Machine-learning estimates, not calculations

hafnium oxide HfO₂ (Pca2₁), lanthanum-cobalt pair (La_Hf–Coᵢ) by estimated HSE06 → binding energy (positive if they attract) (La_Hf(-1) + Co_i(-2) → La_Hf–Co_i(-3)) 0.31 eV
HfZrO4 (Pc), Ge on Hf's site next to interstitial Co, an ordered alloy by surrogate HSE06 → binding energy (positive if they attract) (Fermi level at mid-gap) 0.58 eV
rock-salt MgO (Fm3̄m), interstitial cobalt (Coᵢ) diffusion, q=-1 by ML-r2SCAN → migration barrier 0.56 eV
monoclinic Ga₂O₃, carbon-oxygen pair (C_O–Oᵢ) by estimated HSE06 (remark: shallow levels aren't counted) → transition level above valence band (+4/+2) 1.8 eV
4H-SiC, fluorine-lanthanum pair (F_C–La_C) by ML-estimated HSE06 (remark: shallow levels aren't counted) → transition level above valence band (+1/0) 1.84 eV
diamond-cubic Ge (Fd3̄m), diffusion of germanium-site silver via germanium vacancies, q=+1 by ML-predicted r2SCAN → migration barrier 0.93 eV
c-In₂O₃, fluorine-carbon pair (F_O–Cᵢ) by surrogate HSE06 → binding energy (positive if they attract) (F_O(+1) + C_i(+4) → F_O–C_i(+5)) -1.37 eV
Si2N2O (Cmc21), C on N's site next to Zn on Si's site by surrogate HSE06 → binding energy (positive if they attract) (C_N(0) + Zn_Si(-2) → C_N–Zn_Si(-2)) -0.02 eV
hexagonal La2O3 (P-3m1), Si on O's site next to interstitial Cu by surrogate HSE06 (remark: shallow levels aren't counted) → transition level above valence band (+7/+5) 2.14 eV
zinc-blende GaAs (F4̄3m), copper-scandium pair (Cu_Ga–Sc_Ga) by ML-HSE06 → binding energy (positive if they attract) (Cu_Ga(-2) + Sc_Ga(0) → Cu_Ga–Sc_Ga(-2)) 0.03 eV
m-ZrO₂, sodium-titanium pair (Na_Zr–Ti_Zr) by ML-estimated HSE06 → binding energy (positive if they attract) (Na_Zr(-3) + Ti_Zr(-1) → Na_Zr–Ti_Zr(-4)) -0.41 eV
SnO2 (P42/mnm), H migration by the interstitial mechanism, rutile, charge -1 by estimated r2SCAN → migration barrier 0.67 eV
hexagonal GaN, niobium-manganese pair (Nb_Ga–Mnᵢ) by surrogate HSE06 → binding energy (positive if they attract) (Nb_Ga(+1) + Mn_i(0) → Nb_Ga–Mn_i(+1)) 0.9 eV
rutile GeO₂, scandium-nitrogen pair (Sc_Ge–Nᵢ) by ML-predicted HSE06 (remark: shallow levels aren't counted) → transition level above valence band (+1/0) 1.52 eV
cubic ZnSe, aluminum-carbon pair (Al_Zn–C_Se) by ML-predicted HSE06 (remark: shallow levels aren't counted) → transition level above valence band (+1/0) 0.08 eV
cubic diamond (C), arsenic-chlorine pair (As_C–Clᵢ) by surrogate HSE06 → binding energy (positive if they attract) (As_C(0) + Cl_i(-1) → As_C–Cl_i(-1)) 1.72 eV
wurtzite ZnO (P6₃mc), aluminum-nitrogen pair (Al_Zn–N_O) by estimated HSE06 → binding energy (positive if they attract) (Al_Zn(+1) + N_O(-1) → Al_Zn–N_O(0)) 0.85 eV
cuprite Cu₂O, chlorine-nickel pair (Cl_O–Ni_Cu) by ML-predicted HSE06 (remark: shallow levels aren't counted) → transition level below conduction band (+1/0) 1.17 eV
bromellite (BeO), boron-zirconium pair (B_Be–Zr_Be) by surrogate HSE06 → binding energy (positive if they attract) (B_Be(-4) + Zr_Be(0) → B_Be–Zr_Be(-4)) 2.45 eV
θ-Al₂O₃, barium-copper pair (Ba_Al–Cuᵢ) by estimated HSE06 → binding energy (positive if they attract) (Ba_Al(-1) + Cu_i(+1) → Ba_Al–Cu_i(0)) 0.9 eV
wurtzite AlN (P63mc), Li on Al's site next to Sn on Al's site by ML-estimated HSE06 (remark: shallow levels aren't counted) → transition level above valence band (-1/-3) 5.41 eV
Si-I, bismuth-copper pair (Bi_Si–Cuᵢ) by ML-estimated HSE06 → binding energy (positive if they attract) (between neutral defects) 0.31 eV
rutile TiO₂ (P4₂/mnm), interstitial vanadium diffusion, q=+2 by ML-estimated r2SCAN → migration barrier 1.52 eV
tetragonal SrTiO₃ (I4/mcm), interstitial selenium (Seᵢ) diffusion, q=+6 by estimated r2SCAN → migration barrier 2.6 eV
α-quartz SiO₂ (P3₂21), germanium-yttrium pair (Ge_Si–Y_Si) by surrogate HSE06 → binding energy (positive if they attract) (Ge_Si(0) + Y_Si(0) → Ge_Si–Y_Si(0)) 0.16 eV
2H-MoS₂, lanthanum-rhenium pair (La_Mo–Re_Mo) by ML-HSE06 (remark: shallow levels aren't counted) → transition level above valence band (0/-1) 1.42 eV
zinc-blende CdTe (F-43m), Si on Cd's site next to interstitial H by estimated HSE06 → binding energy (positive if they attract) (Fermi level at the conduction band's bottom) 1.01 eV
zinc-blende GaP (F4̄3m), tantalum-hydrogen pair (Ta_Ga–Hᵢ) by surrogate HSE06 → binding energy (positive if they attract) (Ta_Ga(+1) + H_i(-1) → Ta_Ga–H_i(0)) 1.14 eV
h-BN (P6₃/mmc), carbon-cobalt pair (C_N–Coᵢ) by estimated HSE06 → binding energy (positive if they attract) (C_N(0) + Co_i(+1) → C_N–Co_i(+1)) 2.26 eV
2H-WS₂ (P6₃/mmc), phosphorus-vacancy pair (P_S–V_W) by surrogate HSE06 (remark: shallow levels aren't counted) → transition level above valence band (-2/-3) 1.42 eV
zinc-blende InP (F-43m), Li on In's site next to S on P's site by surrogate HSE06 → binding energy (positive if they attract) (Li_In(-2) + S_P(+1) → Li_In–S_P(-1)) 1.04 eV
hafnon (HfSiO₄), magnesium-yttrium pair (Mg_Hf–Y_Hf) by ML-predicted HSE06 (remark: shallow levels aren't counted) → transition level above valence band (0/-1) 0.74 eV